Machine-learning estimates, not calculations

We ran ML-predicted r2SCAN+rVV10 on marcasite-type CuSe₂(010) on C15 ZrW₂(110) and found that its work of separation is 3.8 J/m².
When hexagonal BeO(10-10) on tetragonal SrMoO₄(101) is calculated with ML-predicted r2SCAN+rVV10, the work of separation is 0.7 J/m².
We ran ML-predicted r2SCAN+rVV10 on hexagonal NbB₂(0001) on orthorhombic Ge₂ON₂(110) (remark: this method failed a lab check: work of separation) and found that its work of separation is 3.1 J/m².
When cubic LaMg(100) on rhombohedral RbTbSe₂(10-14) is calculated with ML-predicted r2SCAN+rVV10 (remark: this method failed a lab check: work of separation), the work of separation is 1 J/m².